AgAlTi2O6(101) surface (space group No. 55) / ML-r2SCAN meta-GGA / ionisation energy: 6.2 eV